Rough figures, taken from calculations and perturbed at random.

The free energy of segregation to grain boundaries obtained with approximate r²SCAN for Hg in Al at 500 K is about -0.39 eV.
The approximate r²SCAN result for the free energy of segregation to grain boundaries of W in Co at 800 K is -0.4 eV.
For the free energy of segregation to grain boundaries for the Pd host with B solute at T = 450 K, the approximate r²SCAN value is -0.20 eV.
As for P in Ag at 550 K, the free energy of segregation to grain boundaries with approximate r²SCAN comes out at -0.50 eV.
We consider the Mo host with Na solute at T = 550 K, for which the approximate r²SCAN free energy of segregation to grain boundaries is about -1.15 eV.
For Ni in Ir at 850 K, the free energy of segregation to grain boundaries expected from approximate r²SCAN is about -0.2 eV.
